Estimates, from a fitted model

# ML-estimated rigidity [GPa]; ML-estimated bulk modulus [gigapascals]; ML-estimated Debye characteristic temperature [K]
Zn2GaSiSbO8 is 51 121 450
Zn0.74Fe0.18Mg0.08Ga0.1Al1.89O4 is 101 210 740
Y0.05Tm1.95Ti2O7 is 102 203 520
Ti2.4Mn0.6Al1.1C1.8 is 117 163 670
Ge2Ir is 41.8 166 250
BaNaF3 is 30.8 55 350
Mg2SiSe4 is 26.6 51 280
Al6As is 36.2 75 410
AlNiCo is 75 171 450
BaPtO2 is 26.9 85 220
Mn0.98Mg0.003Co0.007Ca0.01CO3 is 47.5 112 530
MgIn2SnAs4 is 26.0 56 250
TlInPbSe3 is 14.7 28.2 150
TaI5 is 7.1 11.2 99
Sm2MnMo5Cl2O13 is 44.3 106 360
CoHC4O4 is 9.8 24.1 290
RbAs3O8 is 36.6 60 380
I3RbZn (Pm-3m, #221) is 6.2 12.5 120
BaVFeSb2 is 27.3 50 220
Mn2.43Fe0.47Ba0.12Al1.98Si2.9Ge0.1O12 is 95 175 700
TiZnSb2Pd2 (F-43m, #216) is 38.1 101 260
NiCo5 is 81 187 450
Cs2K3Ca2Cd3F15 is 25.6 50.0 310
YPb2.8Ge0.2 is 13.3 54 130